Within ML-r²SCAN+rVV10 with HSE06 band edges, the BaHI(001) (P4/nmm)/Sr₃Sn₂O₇(100) (Cmcm) interface is found to have a hole barrier from BaHI into Sr₃Sn₂O₇ of -0.46 eV. Within ML-r²SCAN+rVV10 with HSE06 band edges, P63mc CdBr2(0001) [4H polytype] on Pmc21 ScAlN2(110) [wurtzite (10-10)] is found to have a hole barrier from CdBr₂ into ScAlN₂ of -2.76 eV.